Values estimated by a neural network for real and hypothetical materials (not first-principles results):

When LiY2AgTe4 (P3m1) is calculated with ML-r²SCAN+rVV10, the average electron effective mass is 0.6 mₑ.
We ran ML-HSE06 + spin-orbit coupling on the In0.25Al0.125Ga0.625As/InxGa1−xAs (x = 0.125) heterojunction, pseudomorphic on GaAs(001) (remark: this method failed a lab check) and found that its ΔE_v (In0.25Al0.125Ga0.625As relative to In0.125Ga0.875As) is 0.0 eV.